Predictions of a model fitted to DFT for materials that may not exist (not simulated directly).

1. Te0.57Sb0.29Se0.1Si0.04 glass: ML-r2SCAN+D3 (remark: a learned potential made the glass) energy of formation per atom 0.0 eV atom⁻¹
2. amorphous Si81Y19 oxynitride with 40% N: ML-r²SCAN (remark: a learned potential made the glass) energy of formation per atom -2.3 eV atom⁻¹
3. Te0.69Ge0.23Si0.08 glass: ML-r2SCAN+D3 (remark: a learned potential made the glass) energy of formation per atom 0.1 eV atom⁻¹
4. germanium aluminum oxynitride glass (Ge0.77Al0.23O1.279N0.404): ML-r²SCAN (remark: a learned potential made the glass) energy of formation per atom -1.9 eV atom⁻¹
5. Al0.79Nb0.12Sr0.09Ox glass: ML-r²SCAN (remark: a learned potential made the glass) energy of formation per atom -3.1 eV atom⁻¹
6. Ga0.81Sr0.12La0.07Ox glass: ML-r²SCAN (remark: a learned potential made the glass) energy of formation per atom -2.4 eV atom⁻¹
7. Si0.5Ge0.28As0.22 glass: ML-r2SCAN+D3 (remark: a learned potential made the glass) energy of formation per atom -0.3 eV atom⁻¹
8. YGaOx glass (Y:Ga = 73:27): ML-r²SCAN (remark: a learned potential made the glass) energy of formation per atom -3.2 eV atom⁻¹
9. Si0.73Sr0.21Ti0.06Ox glass: ML-r²SCAN (remark: a learned potential made the glass) energy of formation per atom -3.0 eV atom⁻¹
10. Se0.62As0.27S0.11 glass: ML-r2SCAN+D3 (remark: a learned potential made the glass) energy of formation per atom 0.0 eV atom⁻¹
11. Se0.63Ge0.23Sb0.07Ga0.07 glass: ML-r2SCAN+D3 (remark: a learned potential made the glass) energy of formation per atom -0.2 eV atom⁻¹
12. Si0.7La0.3Ox glass: ML-r²SCAN (remark: a learned potential made the glass) energy of formation per atom -3.2 eV atom⁻¹
13. silicon aluminum oxynitride glass (Si0.8Al0.2O1.051N0.566): ML-r²SCAN (remark: a learned potential made the glass) energy of formation per atom -2.2 eV atom⁻¹
14. Si0.96Ta0.04Ox glass: ML-r²SCAN (remark: a learned potential made the glass) energy of formation per atom -2.9 eV atom⁻¹
15. Si0.52La0.32Y0.16Ox glass: ML-r²SCAN (remark: a learned potential made the glass) energy of formation per atom -3.4 eV atom⁻¹
16. silicon yttrium oxynitride glass (Si0.96Y0.04O1.161N0.546): ML-r²SCAN (remark: a learned potential made the glass) energy of formation per atom -2.2 eV atom⁻¹
17. amorphous La55Si26Mg19 oxide: ML-r²SCAN (remark: a learned potential made the glass) energy of formation per atom -3.4 eV atom⁻¹
18. Al0.52Mg0.26Si0.12Ti0.1Ox glass: ML-r²SCAN (remark: a learned potential made the glass) energy of formation per atom -3.1 eV atom⁻¹
19. Si0.51Y0.3Ta0.19Ox glass: ML-r²SCAN (remark: a learned potential made the glass) energy of formation per atom -3.2 eV atom⁻¹
20. amorphous Si50La34Y16 oxide: ML-r²SCAN (remark: a learned potential made the glass) energy of formation per atom -3.4 eV atom⁻¹
21. Si0.52Al0.32Ti0.16Ox glass: ML-r²SCAN (remark: a learned potential made the glass) energy of formation per atom -3.0 eV atom⁻¹
22. aluminum silicon strontium oxynitride glass (Al0.56Si0.34Sr0.1O1.178N0.295): ML-r²SCAN (remark: a learned potential made the glass) energy of formation per atom -2.7 eV atom⁻¹
23. lanthanum silicon tantalum oxynitride glass (La0.54Si0.39Ta0.07O1.611N0.103): ML-r²SCAN (remark: a learned potential made the glass) energy of formation per atom -3.3 eV atom⁻¹
24. silicon yttrium oxynitride glass (Si0.85Y0.15O1.128N0.531): ML-r²SCAN (remark: a learned potential made the glass) energy of formation per atom -2.4 eV atom⁻¹